1. Na4Cu9BS8 (C2/m), (111) surface: ML-DFT (r2SCAN) surface energy per unit area 0.32 J m-2
2. Mg$_2$AsN$_3$(110) slab (Cmc2$_1$), from the bulk band edges: ML-hybrid DFT (HSE06) VBM depth below vacuum 6.38 eV
3. Y$_{0.3}$Zr$_{0.28}$La$_{0.26}$Hf$_{0.16}$O$_{1.72}$ glass: ML-r2SCAN with HSE06's shift (remark: a learned potential made the glass; this method failed a lab check) predicted optical band gap (Tauc) 5.28 eV
4. lanthanum scandate (Pnma), rubidium at the scandium position (Rb$_{\mathrm{Sc}}$): ML-r2SCAN with HSE06 band edges (remark: further charges may be stable) (0/−1) CTL above the VBM 1.58 eV
5. Al$_4$Te$_2$O$_9$(10-11) slab (P-3c1): ML-DFT (r2SCAN) VBM depth below vacuum 5.51 eV
6. Ge (110) with a ScRh$_3$ overlayer: ML-DFT (r2SCAN) interfacial energy per unit area (γ$_{int}$) -0.46 J m-2
7. amorphous Si82Sr11Y7 oxide: ML-DFT (r2SCAN) (remark: a learned potential made the glass) DC dielectric constant 5.70
8. SnF$_4$ (001)/MgSe (100): ML-r2SCAN+rVV10 (remark: this method failed a lab check) separation work 0.50 J m-2
9. Rb4YAc3S8 (R-3m): ML-DFT (r2SCAN) low-frequency dielectric constant 11.3
10. CoV2Se4 (C2/m), Mn on Co's site: ML-hybrid DFT (HSE06) (remark: further charges may be stable) (+1/0) CTL above the VBM 0.38 eV
11. Ba$_4$RhWO$_{10}$ (Pnma): ML-r2SCAN and HSE06 electronic dielectric constant 5.20
12. K$_7$TaAs$_4$ (Pbcn): ML-r2SCAN+rVV10 electron effective mass 1.92 mₑ
13. Mg2SbN3 (Cmcm): ML-DFT (r2SCAN) valence-band hole effective mass 1.10 mₑ
14. Re (0001) on a ZnTiO$_3$ (10−14) substrate: ML-r2SCAN+rVV10 (remark: this method failed a lab check) ideal work of separation (W$_{sep}$) 1.69 J m-2
15. amorphous SiO$_2$–HfO$_2$ dielectric stack incorporating a layer of Ba–Na–O with cation fractions of 75% Ba and 25% Na: ML-DFT (r2SCAN) (remark: a learned potential made the glass; this method failed a lab check; the HfO2 is largely crystalline) ΔV$_T$ -1.452 V
16. Pm-3m TmTl(100) on Pm-3m ScRh3(100): ML-r2SCAN+rVV10 (remark: this method failed a lab check) separation work 5.24 J m-2
17. CoAlS$_3$ (Pnma), fluorine at the sulfur position (F$_{\mathrm{S}}$): ML-r2SCAN+rVV10 with HSE06 band edges (remark: further charges may be stable) (+1/0) CTL above the VBM 1.14 eV
18. Ca$_8$Si$_5$Ni$_6$Ag$_3$ (P-1): ML-DFT (r2SCAN) predicted bandgap 0.00 eV
19. Ta$_3$AlC$_2$ (0001)/CuInS$_2$ (110): ML-r2SCAN+rVV10 (remark: this method failed a lab check) separation work 2.94 J m-2
20. Y$_3$ScAlGa$_4$Pt$_3$ (Pmc2$_1$): ML-DFT (r2SCAN) predicted bandgap 0.00 eV
21. V$_5$Bi$_3$ (P6$_3$/mcm), neutral bismuth vacancy (Vac$_{\mathrm{Bi}}$), Bi-rich: ML-DFT (r2SCAN) formation energy E$_f$ 1.53 eV
22. Ca3Cr2O8 (C2): ML-r2SCAN+U valence-band hole effective mass 8.0 mₑ
23. BaGeS2 (Pmc21), at 300 K: ML-r2SCAN+rVV10 lattice contribution to thermal conductivity in the isotopically pure limit 2.31 W/(m K)
24. amorphous SiO2/HfO2 with an oxide layer of Pa, at 3.6×10¹⁴ cations/cm²: ML-DFT (r2SCAN) (remark: a learned potential made the glass; this method failed a lab check; the HfO2 is largely crystalline) ΔV$_T$ -0.213 V